| formula | symmetry | system | functional | remark | result |
|---|---|---|---|---|---|
| hexagonal Zr6GaSb2 | P-62m | - | ML-r2SCAN | - | formation energy -0.72 eV per atom |
| rhombohedral ZnBi2 | R-3c | - | ML-r2SCAN+rVV10 | - | formation energy 0.14 eV per atom |
| monoclinic HfZrO4(001) [ferroelectric hafnia (100)]/bixbyite Ho2O3(100) | - | - | ML-r2SCAN+rVV10 with HSE06 band edges | 4f levels left out | valence offset (film less substrate) -0.79 eV |
| cubic Sc3Al5O12 | Ia-3d | - | ML-r2SCAN | without LO-TO splitting | highest zone-center phonon 901 cm⁻¹ |
| orthorhombic Al2SiO5 | Pnma | Nb-for-Si substitution | ML-r2SCAN with HSE06 band edges | further charges may be stable | transition level above valence band (0/-1) 5.93 eV |
| trigonal SnS2(0001) on an orthorhombic TiP2S6(100) substrate | - | - | ML-r2SCAN+rVV10 | this method failed a lab check | work of separation 0.15 J/m² |
| Ba14NdRh2N6 | I-42m | (001) surface | an ML model of the study of adsorption in HSE06 (starting from r2SCAN's structures) | - | adsorption energy of H by HSE06 -0.85 eV |
| HfPd on amorphous ZrO2 with 7 O/nm² between them | - | - | ML-r2SCAN | a learned potential made the glass; this method failed a lab check | effective work function 3.75 eV |
| tetragonal ordered CuIn0.5Al0.5Se2 | I-4 | N-for-Se substitution, in the growth that favours it most | ML-r2SCAN with HSE06 band edges | further charges may be stable | formation energy with Fermi level in mid gap 2.48 eV |
| monoclinic K3NpSn2S6 | C2/m | (10-1) surface | ML-r2SCAN+rVV10 | - | work function 4.21 eV |
| orthorhombic Y6AuTe2 | Pnma | - | ML-r2SCAN | - | phonon-limited resistivity at 300 K 154 μΩ cm |
| cubic Co2IrGa | F-43m | - | ML-r2SCAN | - | plasma frequency 5.77 eV |